crystal	symmetry	method	unsigned degree of spin polarisation at EF [%]
In4NiO4Zn5	Cmmm, No. 65	ML-DFT (r2SCAN)	3.8
Fe11Mg5Mo3	P-6m2, No. 187	ML-DFT (r2SCAN)	2.5
AsCo3Ti2	P-3m1, No. 164	ML-DFT (r2SCAN)	97.2
NbV2Zn	Fm-3m, No. 225	ML-DFT (r2SCAN)	0.8